Estimates, from a fitted model

For each compound: ML-estimated formation enthalpy [eV per atom]; ML-estimated total thermal conductivity [W/(m K)]; ML-estimated Debye temperature θ_D [K]
Y6CuTe2: -0.83, 3.7, 235
Nb0.73Mo0.27: -0.07, 64, 308
Li17Ru4: 0.07, 29, 295
PrHO: -2.39, 3.2, 380
Mg2As: -0.58, 6.7, 365
RhGeZr: -1.00, 10, 360
YbAl: -0.41, 21, 248
GeIBr: -0.43, 0.9, 137
Rb3F8: -1.59, 0.9, 181
Mo2Pt: -0.19, 20, 370
SPdCl4: -0.45, 2.6, 159
PrPt3: -0.81, 20, 242
TiSe3O8: -1.46, 1.7, 335
Nd2I4O13: -1.36, 1.3, 249
SrCr2Se4: -1.14, 1.9, 244
SbO4: -0.68, 7.2, 333
Gd5N3: -1.40, 9, 284
K2CdCl3.5Br0.5: -1.90, 0.9, 191
Rb2W2O7: -2.31, 1.4, 275
BrF: -0.58, 1.3, 144
cubic Cu3B7ClO13: -2.21, 11, 757
Li3WNO3: -1.96, 3.1, 385
K0.75Rb0.25Cl: -2.26, 3.0, 210
S2Sb3: -0.21, 1.2, 206
Sb2Ge: -0.03, 9, 214
Sc2PdO4: -2.95, 6.8, 503
CsFeSe2: -0.89, 1.9, 159
Ca3Sn8: -0.47, 24, 215
Te0.99S0.01: -0.02, 1.8, 151
ZnSiS3: -0.90, 2.2, 303
GaBrO: -1.71, 4.6, 230
In0.1Fe2.73O4: -1.70, 9, 559